Estimated by a model fitted to DFT

Within ML-HSE06, the N_C substitutional defect and the Cl-on-C substitution on neighbouring sites in 3C-SiC (remark: shallow levels aren't counted) is found to have a ε(+4/+3) above the valence band maximum of 0.85 eV. One Zr atom in place of a host In atom immediately neighbouring Na occupying one In site in InGaZnO4 [P2/m] (an ordered alloy) was studied in ML-estimated HSE06 (remark: shallow levels aren't counted), where its ε(+1/0) referenced to the valence band edge equals 0.25 eV. A vacant silicon site paired with a K_i interstitial in quartz (SiO2) [P3221] was studied in surrogate HSE06, where its binding energy (positive if they attract) (v_Si(-3) + K_i(+1) → v_Si–K_i(-2)) equals 5.12 eV. Within estimated HSE06, Hf on Al's site next to Mn on Al's site in wurtzite AlN (remark: shallow levels aren't counted) is found to have an energy of the 0/-1 transition above the valence band top of 5.14 eV.